These calculated values have been blurred a little, so none is exact

orthorhombic HfO2 (Pca21), diffusion of oxygen-site sulfur via oxygen vacancies, polar orthorhombic, 2+ charge state | approximate DFT (r2SCAN) | migration barrier E_m in the [0 0 1] direction 1.65 eV
c-Si, single vacancy adjacent to a single vacancy (v_Si–v_Si) | approximate hybrid DFT (HSE06) | E_b for v_Si (q = -1) + v_Si (q = 0) ⇌ (v_Si-v_Si) (q = -1) (> 0 is attractive) 2.27 eV
4H-SiC (P63mc), P on Si's site next to interstitial C | approximate hybrid DFT (HSE06) | E_b for neutral pair from neutral constituents (> 0 is attractive) 2.26 eV
monoclinic HfZrO4 (Pc), aluminum atom occupying a zirconium lattice site adjacent to a fluorine atom occupying an oxygen lattice site (Al_Zr–F_O), modeled as an ordered alloy | approximate hybrid DFT (HSE06) | E_b for Al_Zr (q = -1) + F_O (q = +1) ⇌ (Al_Zr-F_O) (q = 0) (> 0 is attractive) 0.84 eV